Machine-learning estimates, not calculations

{"formula": "InTe(110) (Fm-3m)/PtIn2(110) (Fm-3m) interface", "xc": "ML-estimated r2SCAN+rVV10", "ideal work of separation [J/m²]": 1.4}
{"formula": "Pt2Si(112) (I4/mmm)/ScGe(111) (Cmcm) interface", "xc": "ML-estimated r2SCAN+rVV10", "ideal work of separation [J/m²]": 2.5}